ML-r²SCAN+rVV10 with HSE06 band edges gives a MoO2(010) (P21/c)/GeTe(110) (Fm-3m) Schottky contact (remark: this method failed a lab check) an electron barrier of 0.5 eV.
ML-r²SCAN with hybrid band edges gives amorphous Be0.6B0.4O1.2 on GaN (remark: a learned potential made the glass; this method failed a lab check) an electron barrier of 3.9 eV.
ML-r²SCAN with HSE06 band edges gives Mg vacancy in ZnMgSi2N4 (space group I-4) (in the growth that favours it most) (remark: further charges may be stable) a formation energy with Fermi level in mid gap of 3.8 eV.
ML-r²SCAN+rVV10 with HSE06 band edges predicts that BiVO4(110) (C2/c) on SrPbO3(100) (Imma) has a valence offset (film less substrate) of 0.1 eV.
ML-r2SCAN predicts that SrTi3GeN2 (103) (space group P4/nmm, no. 129) has a work function of 3.2 eV.
ML-r²SCAN with HSE06's shift gives amorphous Si0.63Al0.37O0.851N0.642 (remark: a learned potential made the glass; this method failed a lab check) an estimated Tauc gap of 5.3 eV.
ML-r2SCAN predicts that Sb4NbSe8 (space group C2/m) has an estimated band gap of 0.0 eV.
ML-r²SCAN with HSE06 band edges predicts that a B_Ga center in Zn3GaBSe6 (space group R3, no. 146) (remark: further charges may be stable) has a transition level above valence band (+1/0) of 0.2 eV.
ML-RPBE predicts that the (010) surface of CuCdTiO4 (space group Cmcm) has an adsorption energy of CH3 by RPBE of 0.6 eV.
ML-r2SCAN predicts that Ba12AlCu2Ge3N2 (space group C2/m, no. 12) has a shear modulus of 12 GPa.
ML-r2SCAN gives In3Ti deposited on a-SiO2 (remark: a learned potential made the glass; this method failed a lab check) an effective work function of 4.1 eV.
ML-r2SCAN gives Y3Pd2Ag (space group P4/mmm, no. 123) an estimated band gap of 0.0 eV.
an ML model of the study of adsorption in HSE06 (starting from r²SCAN+rVV10's structures) gives Ta6Al6BrN (0001) (space group P6mm, no. 183) an adsorption energy of S by HSE06 of -1.8 eV.
ML-r²SCAN+D3 gives amorphous Mg21Sb33Se32S14 (at.%) (remark: a learned potential made the glass) a formation energy of -0.6 eV/atom.
ML-r2SCAN predicts that MgBe4Zn4CuO10 (space group P21/c, no. 14) has an energy of formation of -2.2 eV/atom.
an ML model of a dielectric-dependent hybrid + spin-orbit coupling gives β-Ga2O3/β-In0.5Ga1.5O3 on β-In0.25Ga1.75O3(010) (remark: this method failed a lab check) a hole barrier from the first layer into the second of 0.0 eV.
ML-HSE06 predicts that VGaO3 (010) (space group C2/c, no. 15) (from the bulk band edges) has an ionization energy of 6.3 eV.
ML-r²SCAN with HSE06 band edges gives a Mo3S4/H-terminated diamond(110) Schottky junction (remark: this method failed a lab check) an electron barrier of 4.9 eV.
ML-r2SCAN predicts that La2Rh3Sn (0001) (space group R-3m, no. 166) has a work function of 2.6 eV.
ML-r²SCAN+rVV10 gives amorphous Y0.59Hf0.34Zr0.07O1.532N0.115 (remark: a learned potential made the glass) a density of 6.7 g/cm³.
ML-r2SCAN predicts that Ag2CdSiO4 (space group Pmm2, no. 25) has an estimated band gap of 0.3 eV.
ML-HSE06 predicts that Cs4RbReO6 (space group C2/m, no. 12) has an estimated band gap of 3.5 eV.
ML-r2SCAN gives Gd4P3 (01-15) (space group R-3m, no. 166) a surface energy of 0.9 J/m2.
ML-r2SCAN predicts that W3Pt deposited on a-Al2O3 (remark: a learned potential made the glass) has a unrelaxed work of separation of 2.3 J/m².